Rough figures, taken from calculations and perturbed at random

[approximate HSE06] monoclinic ZrO2, Ta on Zr's site next to interstitial O (remark: Ta_Zr–O_i(+1) is lower with its parts further apart): distance of the +2/+1 level below the conduction band = 3.97 eV
[approximate HSE06] hafnon, HfSiO4, V_O-H_i complex (remark: the atom fills the vacancy): transition level below conduction band (+3/+1) = 4.97 eV
[approximate HSE06] silicon, Au atom occupying a Si site (remark: at or just beyond a band edge in HSE06): -1/-2 level below the conduction band minimum = 0.23 eV
[approximate HSE06] monoclinic HfO2 (P21/c), one Ta atom in place of a host Hf atom and the Mg-on-Hf substitution side by side: CBM-referenced depth of ε(-2/-3) = 0.49 eV